amorphous Hf74Ni16Ti10 oxide was studied in ML-r²SCAN+rVV10 (remark: a learned potential made the glass), where its formation energy equals -3.5 eV/atom.
Within ML-r²SCAN+rVV10, melt-quenched amorphous SiO₂-La₂O₃-Al₂O₃ (19.6 mol% La₂O₃ and 11.1 mol% Al₂O₃, balance SiO₂) (remark: a learned potential made the glass) is found to have a formation energy of -3.3 eV/atom.
Within ML-r²SCAN+rVV10, amorphous Al57C24H10O9 at 2.242 g/cm³ (remark: a learned potential made the glass) is found to have a formation energy of -0.5 eV/atom.
Within ML-r²SCAN+rVV10, amorphous Ti40Bi35Ga25 oxide (remark: a learned potential made the glass) is found to have a formation energy of -2.4 eV/atom.